ML-HSE06 gives an I_Te center in cubic beryllium telluride (BeTe) (F-43m, No. 216) (remark: further charges may be stable) a transition level above valence band (+1/0) of 2.62 eV. ML-r2SCAN with HSE06 band edges predicts that a Br_O center in orthorhombic SnAl4O7 (Pmn2_1, No. 31) (remark: further charges may be stable) has a transition level above valence band (+1/0) of 3.74 eV. ML-DD-RSH-CAM gives a N_O center in tetragonal AlCd2AgO4 (I-42m, No. 121) (remark: further charges may be stable) a transition level above valence band (+1/0) of 0.71 eV. ML-HSE06 predicts that a Mg_i center in trigonal ordered MgTe0.5S0.5 (P3m1, No. 156) (remark: further charges may be stable) has a transition level above valence band (+1/0) of 2.31 eV. ML-r2SCAN+rVV10 with HSE06 band edges predicts that a Br_i center in hexagonal cesium manganese bromide (CsMnBr3) (P6_3/mmc, No. 194) (remark: further charges may be stable) has a transition level above valence band (+1/0) of 1.26 eV. ML-r2SCAN+rVV10 with HSE06 band edges predicts that a Co_Cu center in tetragonal In3CuP2Te2 (P-4m2, No. 115) (remark: further charges may be stable) has a transition level above valence band (+1/0) of 0.56 eV. ML-r2SCAN with HSE06 band edges gives an In_i center in monoclinic SbBiO4 (C2/c, No. 15) (remark: further charges may be stable) a transition level above valence band (+1/0) of 3.60 eV. ML-r2SCAN with HSE06 band edges gives a Bi_i center in rhombohedral bismuth scandate (BiScO3) (R3c, No. 161) (remark: further charges may be stable) a transition level above valence band (+1/0) of 3.13 eV. ML-HSE06 predicts that a V_In center in monoclinic InCu5O4 (C2/c, No. 15) (remark: further charges may be stable) has a transition level above valence band (+1/0) of 0.13 eV. ML-DD-RSH-CAM gives an Al_Be center in tetragonal BeZnGe2N4 (I-4, No. 82) (remark: further charges may be stable) a transition level above valence band (+1/0) of 4.34 eV. ML-HSE06 gives interstitial Be in Be2Sn2As3P (C2) (remark: further charges may be stable) a transition level above valence band (+1/0) of 1.10 eV. ML-HSE06 predicts that a Si_Ga center in cubic ordered In0.25Ga0.75N (P-43m, No. 215) (remark: further charges may be stable) has a transition level above valence band (+1/0) of 2.11 eV.